Approximate values from a learned model:

ML-GW (G₀W₀@r2SCAN) run on NaSnAs (space group P63mc) finished: estimated band gap Eg = 0.95 eV
ML-HSE06 hybrid DFT run on NaGdInBW2O10 (space group I-4) finished: estimated band gap Eg = 2.97 eV
ML-HSE06 hybrid DFT run on monoclinic I6K3Sm (space group P21/c, #14) (remark: 4f levels left out) finished: estimated band gap Eg = 4.43 eV
ML-G0W0 with spin-orbit coupling run on tetragonal CdMn2Te4Zn (space group I-42m, #121) finished: estimated band gap Eg = 2.43 eV
ML-HSE06 hybrid DFT run on TiK2CeF8 (space group I-4m2) finished: estimated band gap Eg = 2.53 eV
ML-HSE06 hybrid DFT run on monoclinic NSnTi5 (space group C2/m, #12) finished: estimated band gap Eg = 0.00 eV
ML-HSEsol run on cubic CaO4Y2 (space group Fd-3m, #227) finished: estimated band gap Eg = 5.73 eV
ML-HSE06 hybrid DFT run on orthorhombic Br12Hg3ScTl3 (space group Amm2, #38) finished: estimated band gap Eg = 3.01 eV
ML-HSE06 hybrid DFT run on monoclinic HgLi2O12P4 (space group P21/c, #14) finished: estimated band gap Eg = 5.06 eV
ML-HSE06 hybrid DFT run on trigonal NNb4P3 (space group P-31m, #162) finished: estimated band gap Eg = 0.00 eV
ML-HSE06 hybrid DFT run on triclinic Ce3O16P4 (space group P1, #1) finished: estimated band gap Eg = 3.00 eV
ML-HSE06 hybrid DFT run on NiSnTe (space group Pbca) finished: estimated band gap Eg = 0.00 eV